Machine-learning estimates, not calculations

Compound  Method  Remark  Work per unit area to separate the interface into two free surfaces [J/m2]
perovskite Ti3AlC(111)/trigonal Co2AlSi2(0001) interface  ML-r²SCAN+rVV10  -  3.9
tetragonal TiGa3(101)/orthorhombic molybdenum trioxide (100) interface  ML-r²SCAN+rVV10  this method failed a lab check: work of separation  1.69
orthorhombic LaRh(111)/cubic LaMg(100) interface  ML-r²SCAN+rVV10  -  1.96
ε-GaSe(0001)/anti-Ruddlesden-Popper Ca4P2O(001) interface  ML-r²SCAN+rVV10  -  0.37
Fm-3m Au(111) on P-6m2 MoP(10-11)  ML-r²SCAN+rVV10  -  2.45
P4/mmm FePt(101) on Fm-3m RbF(100)  ML-r²SCAN+rVV10  this method failed a lab check: work of separation  0.39
cubic TmAu(111)/delafossite PtCoO2(11-20) interface  ML-r²SCAN+rVV10  -  3.66
trigonal discandium carbide (10-10)/B2 VTc(111) interface  ML-r²SCAN+rVV10  -  3.29
cubic MgPd(111)/hexagonal nickel antimonide (10-10) interface  ML-r²SCAN+rVV10  -  2.14
orthorhombic dinickel germanide (001)/orthorhombic ScAlN2(100) [wurtzite (11-20)] interface  ML-r²SCAN+rVV10  this method failed a lab check: work of separation  2.16
Pm-3m ScRh3(110) on Pnnm InS(010)  ML-r²SCAN+rVV10  this method failed a lab check: work of separation  2.8
hexagonal SrPd5(10-10)/α-V3S(101) interface  ML-r²SCAN+rVV10  -  3.83
cubic neodymium monoselenide (100)/tetragonal tantalum dioxide (100) interface  ML-r²SCAN+rVV10  -  1.33
orthorhombic nickel monosilicide (001)/rhombohedral ScAlCO(01-12) interface  ML-r²SCAN+rVV10  this method failed a lab check: work of separation  2.06
delafossite PtCoO2(0001)/trigonal gallium phosphate (10-12) interface  ML-r²SCAN+rVV10  this method failed a lab check: work of separation  2.93
cubic TmAu(100)/tetragonal zirconium monosulfide (001) interface  ML-r²SCAN+rVV10  -  1.96
Fd-3m PrPt2(111) on P63/mmc Ta2GaC(0001)  ML-r²SCAN+rVV10  -  3.89
monoclinic bismuth diselenide (100)/tetragonal copper gallium telluride (110) interface  ML-r²SCAN+rVV10  -  0.72
cubic trimolybdenum silicide (110)/tetragonal RuIn3(101) interface  ML-r²SCAN+rVV10  this method failed a lab check: work of separation  3.76
P63/mcm Ti5Si3(10-10) on Pm-3m Ti3AlN(110)  ML-r²SCAN+rVV10  -  4.67
I4/mcm Hf2Ge(112) on Pnnm CrB4(001)  ML-r²SCAN+rVV10  -  4.53
hexagonal titanium monoselenide (10-10)/fcc palladium(110) interface  ML-r²SCAN+rVV10  -  2.56
tetragonal dititanium nitride (111)/rock-salt erbium arsenide (100) interface  ML-r²SCAN+rVV10  -  2.39
monoclinic tantalum diantimonide (001)/fcc rhodium(100) interface  ML-r²SCAN+rVV10  -  4.63
Pm-3m VRh3(100) on Fm-3m CoSi2(111)  ML-r²SCAN+rVV10  -  4.43
titanium dioxide (110) [P4_2/mnm]/cubic potassium hexachloropalladate(IV) (111) interface  ML-r²SCAN+rVV10  -  0.26
P63/mcm Ti5Si3(0001) on R-3m YOF(0001)  ML-r²SCAN+rVV10  this method failed a lab check: work of separation  0.85
tetragonal tungsten trioxide (001)/tetragonal bismuth oxybromide (001) interface  ML-r²SCAN+rVV10  -  0.26
tetragonal FeNi(001)/orthorhombic SrSi6N8(110) interface  ML-r²SCAN+rVV10  this method failed a lab check: work of separation  4.04
P42/nmc ZrO2(100) on I41/a CaMoO4(001)  ML-r²SCAN+rVV10  -  0.76
P-6m2 NbN(10-10) on Fm-3m Xe(110)  ML-r²SCAN+rVV10  this method failed a lab check: work of separation  0.23
P-421c Pd4S(001) on I41/a CaWO4(001)  ML-r²SCAN+rVV10  this method failed a lab check: work of separation  1.04